- Pb<sub>3</sub>PtSe<sub>8</sub>Sn (space group P2<sub>1</sub>, #4): ML-r2SCAN and r2SCAN+rVV10 high-frequency relative permittivity 12.1
- CH<sub>8</sub>N<sub>10</sub> (space group P-1, #2): ML-HSE high-frequency relative permittivity 2.53
- CdCoMg<sub>30</sub>O<sub>32</sub> (space group P4/mmm, #123): ML-r2SCAN and HSE06 high-frequency relative permittivity 3.05
- HfS<sub>3</sub>Sr (space group Pnma, #62): ML-r²SCAN high-frequency relative permittivity 7.21
- Cl<sub>2</sub>F<sub>15</sub>PRb<sub>4</sub>Tc<sub>2</sub> (space group I4mm, #107): ML-HSE high-frequency relative permittivity 2.12
- Be<sub>2</sub>SSe (space group R3m, #160): ML-HSE high-frequency relative permittivity 5.22
- Ag<sub>2</sub>F<sub>9</sub>Gd<sub>3</sub> (space group P-1, #2): ML-r²SCAN clamped-ion permittivity ε<sub>∞</sub> computed with the r2SCAN functional 3.52
- Cu2InGaSe4 (space group I-4): ML-r2SCAN and r2SCAN+rVV10 high-frequency relative permittivity 10.1
- N<sub>9</sub>O<sub>7</sub>Pb<sub>3</sub>Si<sub>5</sub>Y<sub>3</sub> (space group R3, #146): ML-r2SCANh high-frequency relative permittivity 4.68
- Au<sub>2</sub>B<sub>2</sub>Ge<sub>6</sub>O<sub>18</sub>Pb (space group C2/c, #15): ML-r²SCAN high-frequency relative permittivity 3.32
- K<sub>2</sub>O<sub>4</sub>Zn<sub>3</sub> (space group C2/c, #15): ML-r²SCAN clamped-ion permittivity ε<sub>∞</sub> computed with the r2SCAN functional 3.50
- Ho6WO12 (space group R-3): ML-r²SCAN clamped-ion permittivity ε<sub>∞</sub> computed with the r2SCAN functional 4.23
- Al<sub>6</sub>BaCa<sub>2</sub>O<sub>12</sub> (space group P-6, #174): ML-r²SCAN high-frequency relative permittivity 3.29
- Cs<sub>3</sub>Te<sub>3</sub>Y (space group C2/m, #12): ML-r²SCAN clamped-ion permittivity ε<sub>∞</sub> computed with the r2SCAN functional 3.76
- Cd<sub>6</sub>Ge<sub>5</sub>Mn<sub>4</sub>Se<sub>20</sub>W<sub>5</sub> (space group I-42m, #121): ML-HSE high-frequency relative permittivity 8.5
- F<sub>6</sub>K<sub>2</sub>Si (space group P-1, #2): ML-HSE high-frequency relative permittivity 1.88
- GdO<sub>4</sub>RbTi (space group I4/mmm, #139): ML-r²SCAN clamped-ion permittivity ε<sub>∞</sub> computed with the r2SCAN functional 4.31
- I<sub>3</sub>N<sub>3</sub>Ti<sub>2</sub>Zr (space group Cmm2, #35): ML-r²SCAN clamped-ion permittivity ε<sub>∞</sub> computed with the r2SCAN functional 8.3
- Cd<sub>2</sub>O<sub>4</sub>Ti (space group Fddd, #70): ML-r²SCAN high-frequency relative permittivity 4.22
- Cs<sub>2</sub>F<sub>7</sub>Te (space group C2/c, #15): ML-HSE high-frequency relative permittivity 2.27
- MgHgSi2P4 (space group I-4): ML-r2SCANh high-frequency relative permittivity 9.2
- Ba<sub>9</sub>Mg<sub>12</sub>O<sub>22</sub>SSn (space group R-3m, #166): ML-HSE high-frequency relative permittivity 3.51
- CaIrB3O7 (space group Cmme): ML-r2SCAN+U and HSE06 high-frequency relative permittivity 3.72
- wurtzite-stannite CdCu<sub>2</sub>S<sub>4</sub>Sn: ML-r²SCAN high-frequency relative permittivity 9.2